Estimated by a model fitted to DFT

[ML-estimated r²SCAN+rVV10] P63/mmc AuSn(0001) on P63/mmc LaSeF(10-12) (remark: this method failed a lab check: work of separation): work of separation = 1.07 J/m²
[ML-estimated r²SCAN+rVV10] rhombohedral Ba₃V₂O₈ (011̄5)/tetragonal ScVO₄ (101): work of separation = 1.28 J/m²
[ML-estimated r²SCAN+rVV10] tetragonal Cu₂CdSiTe₄ (001)/trigonal BaZnO₂ (011̄2): work of separation = 0.9 J/m²
[ML-estimated r²SCAN+rVV10] orthorhombic FeP₂ (101)/tetragonal Ga₂AsP (001) [zincblende (100)]: work of separation = 1.82 J/m²
[ML-estimated r²SCAN+rVV10] orthorhombic BaBr₂ (001)/rhombohedral CaGa₂As₂ (101̄4): work of separation = 0.53 J/m²
[ML-estimated r²SCAN+rVV10] orthorhombic RuP₂ (010)/tetragonal AgAlTe₂ (101): work of separation = 0.82 J/m²
[ML-estimated r²SCAN+rVV10] orthorhombic LaRh (010)/orthorhombic LaOS (111) (remark: this method failed a lab check: work of separation): work of separation = 1.75 J/m²
[ML-estimated r²SCAN+rVV10] cubic AuZn (100)/cubic YMg (110): work of separation = 3.18 J/m²
[ML-estimated r²SCAN+rVV10] trigonal Ta₂C (0001)/orthorhombic YGe (001): work of separation = 3.03 J/m²
[ML-estimated r²SCAN+rVV10] cubic BaMoO₃ (100)/tetragonal Sr₃Ti₂O₇ (001) (remark: this method failed a lab check: work of separation): work of separation = 2.88 J/m²
[ML-estimated r²SCAN+rVV10] rhombohedral Ba₃W₂O₉ (011̄2)/orthorhombic BiInO₃ (010): work of separation = 0.98 J/m²
[ML-estimated r²SCAN+rVV10] TiSi₂ (010) (Cmcm)/cubic TbHg (100): work of separation = 3.53 J/m²
[ML-estimated r²SCAN+rVV10] rhombohedral RbTmS₂ (0001)/orthorhombic Ca₃SiO (110): work of separation = 0.4 J/m²
[ML-estimated r²SCAN+rVV10] Cmce Ga(111) on P6/mmm YCu5(10-10): work of separation = 2.59 J/m²
[ML-estimated r²SCAN+rVV10] cubic Ir (100)/cubic Mg₂Sn (110) (remark: this method failed a lab check: work of separation): work of separation = 3.69 J/m²
[ML-estimated r²SCAN+rVV10] cubic Ca (110)/cubic ZrRu (111): work of separation = 2.67 J/m²